ML-r2SCAN+rVV10 predicts that amorphous Si43Al14Se43 (remark: a learned potential made the glass) has a density (d) of 3.35 g/cm^3. ML-HSE06 gives ordered K0.2Na0.8In0.2Al0.8HfO4 (space group #81) an ε_s of 15.8. ML-r2SCAN+rVV10 gives the (10-1) Ba2SrGeSe4 surface (space group #10) (from the bulk band edges) an IP of 4.21 eV. ML-r2SCAN predicts that Ca3Mg42Al5Zn7Co14 (space group #146) has a plasma energy ħω_p of 2.31 eV.